the SrPtAl4(111) surface [Cmcm, #63] was studied in ML-r2SCAN, where its electron work function equals 3.51 eV. Within ML-r²SCAN+rVV10, the Pt2TeSe4(302) surface [Pm, #6] is found to have an electron work function of 5.16 eV.